Surrogate-model predictions

Formula, Theory, Remark, W_sep [J/m2]
HfSiS(001) deposited on Mo3Te4(01-12), ML-estimated r2SCAN+rVV10, -, 0.3
WC(11-20) deposited on CuGaSe2(103), ML-estimated r2SCAN+rVV10, this method failed a lab check: work of separation, 2.4
Ga(010)/rutile-type SnO2(110), ML-estimated r2SCAN+rVV10, this method failed a lab check: a work of adhesion's change between two substrates, 1.7
CrO2(110) deposited on Bi2O2Se(101), ML-estimated r2SCAN+rVV10, this method failed a lab check: work of separation, 0.8
TaSi2(10-10) deposited on ScAl3(110), ML-estimated r2SCAN+rVV10, -, 2.7
Fm-3m InTe(111) on P-3m1 Co2AlSi2(01-11), ML-estimated r2SCAN+rVV10, -, 1.3
Au(110) deposited on Co2MnAl(110), ML-estimated r2SCAN+rVV10, -, 3.2
RuB2(001) deposited on Ni(100), ML-estimated r2SCAN+rVV10, -, 3.7
TiB2(10-11) deposited on TiNiSn(110), ML-estimated r2SCAN+rVV10, this method failed a lab check: work of separation, 3.4
Imm2 Cu2GeTe3(121) on C2/m TaSb2(10-1), ML-estimated r2SCAN+rVV10, -, 0.8
Pm-3m NbO(100) on P63/mmc Mg(10-11), ML-estimated r2SCAN+rVV10, -, 2.3
MgSe(100) deposited on BaZrN2(001), ML-estimated r2SCAN+rVV10, -, 0.6
ZrRu(100) deposited on NbTe2(20-1), ML-estimated r2SCAN+rVV10, -, 2.5
Pt2Si3(10-10) deposited on NiAl(110), ML-estimated r2SCAN+rVV10, -, 2.6
cubic CdS(110) deposited on Lu2Ti2O7(110), ML-estimated r2SCAN+rVV10, -, 0.5
K(110) deposited on MgF2(100), ML-estimated r2SCAN+rVV10, this method failed a lab check: work of separation, 0.4
NiGe(011) deposited on Ca3V2O8(201), ML-estimated r2SCAN+rVV10, this method failed a lab check: work of separation, 0.8
Pd3Sn(110) deposited on NaErS2(10-14), ML-estimated r2SCAN+rVV10, this method failed a lab check: work of separation, 1.4
Rh(001)/MnP-type PtSi(111), ML-estimated r2SCAN+rVV10, "this method has passed no lab check, and failed one on pairs that react", 4.3
ZrIr3(100) deposited on cubic CdSe(100), ML-estimated r2SCAN+rVV10, this method failed a lab check: work of separation, 2.6
Fm-3m Th(111) on Pm-3m SrZrO3(100), ML-estimated r2SCAN+rVV10, this method failed a lab check: work of separation, 1.4
TaS3(10-1) deposited on RbNdS2(10-14), ML-estimated r2SCAN+rVV10, this method failed a lab check: work of separation, 0.4
P-31m PbSb2O6(10-12) on Ibam SiS2(010), ML-estimated r2SCAN+rVV10, -, 0.3
I4/mmm In(101) on P-62m Pd2Si(11-21), ML-estimated r2SCAN+rVV10, -, 1.8